Predictions of a model fitted to DFT (not simulated directly)

* tetragonal Ga5Nb4Zr (P4/mmm, #123): ML-DFT-r2SCAN wavelength (dip in reflectance) 481 nm
* CaBi2Sb (C2/m): ML-r2SCAN+rVV10 wavelength (dip in reflectance) 506 nm
* monoclinic Ga4Ni2Sr3 (C2/m, #12): ML-DFT-r2SCAN wavelength (dip in reflectance) 448 nm
* tetragonal Ge4ScTe5 (I4/mmm, #139): ML-r2SCAN+rVV10 wavelength (dip in reflectance) 482 nm
* orthorhombic InLi3Sb2 (Ibam, #72): ML-DFT-r2SCAN wavelength (dip in reflectance) 501 nm
* trigonal P2Pr3Te (P-3m1, #164): ML-DFT-r2SCAN wavelength (dip in reflectance) 677 nm
* trigonal CNV4Zn2 (P-3m1, #164): ML-DFT-r2SCAN wavelength (dip in reflectance) 579 nm
* monoclinic MnSe4Sn (C2/m, #12): ML-r2SCAN+rVV10 wavelength (dip in reflectance) 529 nm
* hexagonal AsHfSnZr (P-6m2, #187): ML-DFT-r2SCAN wavelength (dip in reflectance) 559 nm
* trigonal Ag24Al4Cu8Sr3 (P-31c, #163): ML-DFT-r2SCAN wavelength (dip in reflectance) 447 nm
* cubic GaLiPdV (F-43m, #216): ML-DFT-r2SCAN wavelength (dip in reflectance) 530 nm
* YMg4S5 (I4/mmm): ML-DFT-r2SCAN wavelength (dip in reflectance) 617 nm
* cubic Ru7W (Fm-3m, #225): ML-DFT-r2SCAN wavelength (dip in reflectance) 481 nm
* rhombohedral Au2InSr4 (R-3m, #166): ML-DFT-r2SCAN wavelength (dip in reflectance) 448 nm
* tetragonal ordered BaMg2Sn0.5Ge1.5 (P-4m2, #115): ML-DFT-r2SCAN wavelength (dip in reflectance) 717 nm
* trigonal Ag2Al2MgSc (P-3m1, #164): ML-DFT-r2SCAN wavelength (dip in reflectance) 504 nm
* orthorhombic Mo5NbNi6 (Cmmm, #65): ML-DFT-r2SCAN wavelength (dip in reflectance) 461 nm
* monoclinic EuGaHg7P15 (Cm, #8): ML-r2SCAN+rVV10 wavelength (dip in reflectance) 605 nm
* YAlO (Cmcm): ML-r2SCAN+rVV10 wavelength (dip in reflectance) 513 nm
* BaNi2Ge (P63/mmc): ML-DFT-r2SCAN wavelength (dip in reflectance) 547 nm
* monoclinic Cu2SnZn3 (C2/m, #12): ML-DFT-r2SCAN wavelength (dip in reflectance) 555 nm
* monoclinic Nd2PS2Tm2 (Pm, #6): ML-DFT-r2SCAN wavelength (dip in reflectance) 476 nm
* monoclinic ordered YTe0.2Se0.8 (C2/m, #12): ML-r2SCAN+rVV10 wavelength (dip in reflectance) 420 nm
* tetragonal In6Lu2Sr3Ta (P4, #75): ML-DFT-r2SCAN wavelength (dip in reflectance) 550 nm
* tetragonal AuBa4Si5 (P4/mmm, #123): ML-DFT-r2SCAN wavelength (dip in reflectance) 547 nm
* tetragonal ordered CuIn2.5Ga1.5 (P-4m2, #115): ML-DFT-r2SCAN wavelength (dip in reflectance) 582 nm
* SrGa4Al (P6/mmm): ML-DFT-r2SCAN wavelength (dip in reflectance) 550 nm
* LaGe (Pnma): ML-DFT-r2SCAN wavelength (dip in reflectance) 570 nm
* orthorhombic IrLa2Si3 (Fddd, #70): ML-DFT-r2SCAN wavelength (dip in reflectance) 530 nm
* monoclinic Ge7Hf7Pt10 (C2/m, #12): ML-DFT-r2SCAN wavelength (dip in reflectance) 565 nm
* tetragonal Al4LaPtSi2 (P4/mmm, #123): ML-DFT-r2SCAN wavelength (dip in reflectance) 446 nm
* cubic In2La2Pd3Te (F-43m, #216): ML-DFT-r2SCAN wavelength (dip in reflectance) 492 nm